Pt6SnBi (P4mm, tetragonal) was studied in ML-r2SCAN, where its interband ε_2 at 0.75 eV equals 25.4.